A fitted model's guesses for possibly hypothetical materials (not simulated directly)

| Formula | Symmetry | System | Method | Remark | Result |
|---|---|---|---|---|---|
| cadmium pyrotantalate (Cd2Ta2O7) | Fd-3m, #227 | - | ML-r2SCAN+rVV10 | - | hole mass 2.32 m_e |
| Sm4Th3O12 | P-1, #2 | vacancy-mediated Sm self-diffusion, ion charge: 3, path: the easiest | ML-r2SCAN on a learned potential's paths | - | migration barrier 2.85 eV |
| non-crystalline Ge43P18Zr39 | - | - | ML-r2SCAN+rVV10 | a learned potential made the glass | formation energy -0.58 eV/atom |
| Ge0.26As0.08Te0.33S0.33 glass | - | - | ML-r2SCAN+D3 | a learned potential made the glass | formation energy -0.08 eV/atom |
| Ge0.12As0.13Te0.15Se0.6 glass | - | - | ML-r2SCAN with HSE06's shift | a learned potential made the glass; this method failed a lab check | estimated Tauc gap 1.35 eV |
| Au3ScS6 | R-3 | neutral Sc vacancy, Sc-rich | ML-r2SCAN+rVV10 | - | defect formation energy 7.28 eV |
| SrZr0.5Hf0.5O3/PbSnO3 on Ba0.5Pb0.5Hf0.25Ti0.75O3(001) | - | - | an ML model of a dielectric-dependent hybrid + spin-orbit coupling | this method failed a lab check | electron barrier from the first layer into the second -2.07 eV |
| TiNi3Ag7P3O14 | P4/mmm, #123 | T = 300 K | ML-r2SCAN+U | - | isotopically pure lattice thermal conductivity 1.58 W/(m K) |
| Rb2NaAu3(HN)6 | P63/mmc | - | ML-HSE06 hybrid DFT | - | estimated band gap 2.41 eV |
| Li4CoCr3O8 | Fmmm, #69 | - | ML-r2SCAN+U | - | estimated band gap 2.36 eV |
| Mg6IrPd2 (0001) surface | P-3m1, #164 | - | ML-DFT-LDA | - | work function 3.62 eV |
| Ta9In2 (001) surface | P-1, #2 | - | ML-r2SCAN meta-GGA | - | work function 4.32 eV |
| Sc6HfSr2 | P-3 | - | ML-r2SCAN meta-GGA | - | shear modulus 21.6 GPa |
| Ca2AsI (10-14)/YPtSb (100) heterointerface | - | - | ML-r2SCAN+rVV10 with HSE06 band edges | - | valence offset (film less substrate) -1.51 eV |
| Mg3ZnO4 | Cmmm, #65 | - | ML-HSE06 hybrid DFT | - | estimated band gap 5.18 eV |
| Mo3PoBr7 | P3m1 | - | ML-r2SCAN+rVV10 | - | mean electron mass 1.54 electron masses |